ML estimates for possibly hypothetical materials:

At the ML-r²SCAN with HSE06's shift level, amorphous Al82Hf15Ta3 oxide (remark: a learned potential made the glass; this method failed a lab check) shows an estimated optical band gap Eg from the Tauc plot of 5.62 eV.

According to ML-r²SCAN with HSE06's shift, amorphous Ni50Al38B12 oxynitride with 32% N (remark: a learned potential made the glass; this method failed a lab check) has an estimated optical band gap Eg from the Tauc plot of 3.57 eV.